Estimated by a model fitted to DFT

estimated r²SCAN+rVV10 run on zircon-type TbAsO4 (100)/monoclinic V2O5 (001) interface finished: work of separation = 0.58 J/m²
estimated r²SCAN+rVV10 run on Fm-3m Ir(100) on Pmmn Cu3Sn(001) finished: work of separation = 4.02 J/m²
estimated r²SCAN+rVV10 run on P4/nmm SrTiN2(001) on R-3c LaAlO3(01-12) finished: work of separation = 1.12 J/m²
estimated r²SCAN+rVV10 run on C2/c LaNbO4(010) on P63/mmc WS2(0001) finished: work of separation = 0.35 J/m²
estimated r²SCAN+rVV10 run on α-V2C (010)/hexagonal V2AlC (0001) interface finished: work of separation = 5.18 J/m²
estimated r²SCAN+rVV10 run on tetragonal BaTe2 (112)/cubic KBr (100) interface finished: work of separation = 0.29 J/m²
estimated r²SCAN+rVV10 run on tetragonal NbP (103)/bcc V (100) interface finished: work of separation = 4.29 J/m²
estimated r²SCAN+rVV10 run on rhombohedral Y2C (10-14)/C40 TaGe2 (10-11) interface finished: work of separation = 2.84 J/m²
estimated r²SCAN+rVV10 run on cubic CaO (100)/chalcopyrite CuAlTe2 (110) interface finished: work of separation = 0.61 J/m²
estimated r²SCAN+rVV10 run on tetragonal MgF2 (100)/rhombohedral TlBiTe2 (0001) interface finished: work of separation = 0.23 J/m²
estimated r²SCAN+rVV10 run on cubic Ir3Ge7 (100)/cubic ScPtSb (100) interface (remark: this method failed a lab check: work of separation) finished: work of separation = 2.17 J/m²
estimated r²SCAN+rVV10 run on hexagonal MgB2 (10-10)/cubic CsCl (110) interface (remark: this method failed a lab check: work of separation) finished: work of separation = 0.59 J/m²
estimated r²SCAN+rVV10 run on fcc Ni (111)/trigonal GeO2 (10-10) interface (remark: this method failed a lab check: work of separation) finished: work of separation = 2.47 J/m²
estimated r²SCAN+rVV10 run on monoclinic TaTe2 (20-1)/body-centered tetragonal In (001) interface finished: work of separation = 0.61 J/m²
estimated r²SCAN+rVV10 run on hexagonal CdS (11-20)/cubic PbSe (111) interface finished: work of separation = 0.46 J/m²
estimated r²SCAN+rVV10 run on Pnma TiSi(110) on Fm-3m SrO(100) (remark: this method failed a lab check: work of separation) finished: work of separation = 1.08 J/m²
estimated r²SCAN+rVV10 run on orthorhombic ScSi (010)/cubic La2Hf2O7 (110) interface (remark: this method failed a lab check: work of separation) finished: work of separation = 1.43 J/m²
estimated r²SCAN+rVV10 run on B2 TbMg (100)/cubic LaPt2 (100) interface finished: work of separation = 3.12 J/m²
estimated r²SCAN+rVV10 run on cubic LaMg (110)/orthorhombic Al2TiO5 (010) interface (remark: this method failed a lab check: work of separation) finished: work of separation = 1.55 J/m²
estimated r²SCAN+rVV10 run on fluorite-type NiSi2 (110)/orthorhombic Sr2SnS4 (100) interface (remark: this method failed a lab check: work of separation) finished: work of separation = 0.53 J/m²
estimated r²SCAN+rVV10 run on Fm-3m Rh(100) on P6/mmm TaB2(10-12) finished: work of separation = 5.47 J/m²
estimated r²SCAN+rVV10 run on rhombohedral PdCoO2 (01-15)/rhombohedral InSe (0001) interface (remark: this method failed a lab check: work of separation) finished: work of separation = 1.11 J/m²
estimated r²SCAN+rVV10 run on Sb (0001)/PbF2 (111) (fluorite type) (remark: this method failed a lab check: a work of adhesion's change between two substrates) finished: work of separation = 0.31 J/m²
estimated r²SCAN+rVV10 run on Imma BaPbO3(100) on F-43m TiPtSn(110) finished: work of separation = 3.95 J/m²